Estimated by a model fitted to DFT

Task: estimate the ML-predicted r2SCAN+rVV10 result for an Ir(111)/ZnAs(100) junction (remark: this method failed a lab check: work of separation).
Answer: interfacial work of separation 2.72 J m-2

Q: What does ML-predicted r2SCAN+rVV10 give for a Co₂MnSi(110)/ZrSi₂(021) junction?
A: The interfacial work of separation is 3.3 J m-2.

Q: What does ML-predicted r2SCAN+rVV10 give for a Mo₃Ge(100)/CuAlS₂(103) junction (remark: this method failed a lab check: work of separation)?
A: The interfacial work of separation is 2.27 J m-2.

Task: estimate the ML-predicted r2SCAN+rVV10 result for a V(110)/Sr₂SnS₄(100) junction (remark: this method failed a lab check: work of separation).
Answer: interfacial work of separation 2.1 J m-2

Q: What does ML-predicted r2SCAN+rVV10 give for a TiSe(101̄0)/K₂O(110) junction (remark: this method failed a lab check: work of separation)?
A: The interfacial work of separation is 0.42 J m-2.

Q: What does ML-predicted r2SCAN+rVV10 give for a ScPt₃(111)/Li₂O(111) junction (remark: this method failed a lab check: work of separation)?
A: The interfacial work of separation is 1.25 J m-2.

Task: estimate the ML-predicted r2SCAN+rVV10 result for a Ba₃SnO(111)/ZnSe(111)B junction (remark: this method failed a lab check: work of separation).
Answer: interfacial work of separation 1.76 J m-2

Q: What does ML-predicted r2SCAN+rVV10 give for a Ti₂GaN(0001)/PbO(100) junction (remark: this method failed a lab check: work of separation)?
A: The interfacial work of separation is 1.04 J m-2.

Task: estimate the ML-predicted r2SCAN+rVV10 result for a TiGe₂(001)/Y₅Si₃(0001) junction.
Answer: interfacial work of separation 2.3 J m-2

Task: estimate the ML-predicted r2SCAN+rVV10 result for a Sb₂S₃(101)/InTaO₄(110) junction.
Answer: interfacial work of separation 0.41 J m-2

Q: What does ML-predicted r2SCAN+rVV10 give for a LaSn₃(110)/TaSe₃(001) junction?
A: The interfacial work of separation is 1.11 J m-2.

Task: estimate the ML-predicted r2SCAN+rVV10 result for a BaAg₅(0001)/Mo₂C(101) junction.
Answer: interfacial work of separation 2.25 J m-2

Q: What does ML-predicted r2SCAN+rVV10 give for a CoPt(100)/Cu₃VS₄(110) junction (remark: this method failed a lab check: work of separation)?
A: The interfacial work of separation is 2.15 J m-2.

Task: estimate the ML-predicted r2SCAN+rVV10 result for a Bi₂O₂Te(101)/La₄O₄Se₃(100) junction.
Answer: interfacial work of separation 0.73 J m-2

Q: What does ML-predicted r2SCAN+rVV10 give for Cu(001) on Pt-ended PtCoO2(0001) (delafossite structure) (remark: this method has passed no lab check, and failed one on pairs that react)?
A: The interfacial work of separation is 5.06 J m-2.

Q: What does ML-predicted r2SCAN+rVV10 give for a cubic C(111)/Cu₂O(110) junction?
A: The interfacial work of separation is 1.25 J m-2.

Q: What does ML-predicted r2SCAN+rVV10 give for a TlI(010)/YAlO₃(110) junction?
A: The interfacial work of separation is 0.67 J m-2.

Task: estimate the ML-predicted r2SCAN+rVV10 result for a TbZn(100)/monoclinic ZrO₂(110) junction (remark: this method failed a lab check: work of separation).
Answer: interfacial work of separation 2.13 J m-2

Task: estimate the ML-predicted r2SCAN+rVV10 result for a Sr(0001)/AlP(100) junction (remark: this method failed a lab check: work of separation).
Answer: interfacial work of separation 2.13 J m-2

Q: What does ML-predicted r2SCAN+rVV10 give for the Ti(0001)/B-terminated Mo₂B(001) (CuAl2 type) interface (remark: this method has passed no lab check, and failed one on pairs that react)?
A: The interfacial work of separation is 5.47 J m-2.

Q: What does ML-predicted r2SCAN+rVV10 give for Pnma Ir2Si(001) on R-3m RbYS2(0001) (remark: this method failed a lab check: work of separation)?
A: The interfacial work of separation is 0.4 J m-2.

Task: estimate the ML-predicted r2SCAN+rVV10 result for a NdPt₂(110)/LaScO₃(100) junction (remark: this method failed a lab check: work of separation).
Answer: interfacial work of separation 1.75 J m-2

Task: estimate the ML-predicted r2SCAN+rVV10 result for the Pt₃Sn(111)/BaSO₄(100) (baryte type) interface (remark: this method failed a lab check: a work of adhesion's change between two substrates).
Answer: interfacial work of separation 0.49 J m-2

Task: estimate the ML-predicted r2SCAN+rVV10 result for P42/mnm IrO2(100) on Fm-3m Ag(100).
Answer: interfacial work of separation 1.46 J m-2

Task: estimate the ML-predicted r2SCAN+rVV10 result for a Ti₂GaC(101̄0)/HfMo₂(110) junction.
Answer: interfacial work of separation 3.48 J m-2

Task: estimate the ML-predicted r2SCAN+rVV10 result for the RuAl(110)/MgB-terminated MgB₂(101̄4) (aluminium diboride type) interface (remark: this method has passed no lab check, and failed one on pairs that react).
Answer: interfacial work of separation 3.13 J m-2

Task: estimate the ML-predicted r2SCAN+rVV10 result for a Bi₂Ir₂O₇(100)/Hf₃Ge₂(100) junction.
Answer: interfacial work of separation 5.31 J m-2

Task: estimate the ML-predicted r2SCAN+rVV10 result for a Pt₂B(0001)/SrBi₂O₄(100) junction (remark: this method failed a lab check: work of separation).
Answer: interfacial work of separation 0.67 J m-2

Q: What does ML-predicted r2SCAN+rVV10 give for a Cu₃Al(021)/CoGe₂(201) junction?
A: The interfacial work of separation is 2.46 J m-2.

Q: What does ML-predicted r2SCAN+rVV10 give for I-42d AgInSe2(110) on F-43m CdSe(110)?
A: The interfacial work of separation is 0.85 J m-2.

Q: What does ML-predicted r2SCAN+rVV10 give for a Hf(0001)/AlGaN₂(010) [wurtzite (10-10)] junction (remark: this method failed a lab check: work of separation)?
A: The interfacial work of separation is 3.21 J m-2.

Task: estimate the ML-predicted r2SCAN+rVV10 result for a Ta(100)/TiTe₂(0001) junction.
Answer: interfacial work of separation 2.08 J m-2